SeGe2 (R-3m, rhombohedral), (10-14) surface; ML-r²SCAN; work function Φ 4.74 eV